These calculated values have been blurred a little, so none is exact

| Formula | Symmetry | System | Functional | Remark | Result |
|---|---|---|---|---|---|
| diamond cubic Si | Fd-3m | B on Si's site next to N on Si's site | approximate HSE06 | - | pairing energy (p-type limit, EF = Ev, energy cost of separating the pair) 0.7 eV |
| AlN | - | N(i)–Si(Al) center | approximate HSE06 | - | (+2/+1) CTL below the CBM 4.59 eV |
| ordered crystalline ZnGaInO4 | - | diffusion of interstitial Al, q = +3 | approximate r2SCAN | r2SCAN's barrier changed by +0.46 eV from the smaller supercell to the larger, so it may not be converged in the cell's size; In r2SCAN a form with the displaced host atom further from the guest, or the host further rearranged, lies up to 0.2 eV below the lowest compact form | E_mig along [0 1 0] 2.35 eV |
| monoclinic HfO2 | P21/c, monoclinic | Cu(i)–Y(Hf) center | approximate HSE06 | - | pairing energy ((Y(Hf)–Cu(i))′′ formed from Y(Hf)′ + Cu(i)′, energy cost of separating the pair) 0.08 eV |
| monoclinic ZrO2 | P21/c, monoclinic | v(O)–Ti(Zr) center | approximate HSE06 | - | (+1/0) CTL above the VBM 3.94 eV |
| theta-Al2O3 | - | H(i)–v(Al) center | approximate HSE06 | - | pairing energy ((v(Al)–H(i))^{•} formed from v(Al)^{×} + H(i)^{•}, energy cost of separating the pair) 0.45 eV |
| 2H-WS2 | P63/mmc | Cl on S's site next to Cl on S's site | approximate HSE06 | Cl_S–Cl_S(+2) has its parts in two layers | (+2/+1) CTL above the VBM 0.64 eV |
| diamond (C) | - | N(C)–As(C) center | approximate HSE06 | - | pairing energy ((As(C)–N(C))^{••} formed from As(C)^{•} + N(C)^{•}, energy cost of separating the pair) -0.49 eV |
| Ge | - | P(Ge)–As(Ge) center | approximate HSE06 | - | (+1/0) CTL above the VBM 0.12 eV |
| MgO | - | v(O)–B(Mg) center | approximate HSE06 | B_Mg–v_O can rearrange into a lower defect | (+3/+2) CTL above the VBM 2.73 eV |
| tetragonal TiSrO3 | I4/mcm, tetragonal | Sc(Ti)–Sc(Ti) center | approximate HSE06 | sensitive to the host's soft mode; the perfect host can distort, which the reference lacks | pairing energy (n-type limit, EF = Ec, energy cost of separating the pair) -0.67 eV |
| 4H-SiC | - | diffusion of interstitial N, q = -1 | approximate HSE06 | - | barrier to migration along the (0 0 1) plane 3.01 eV |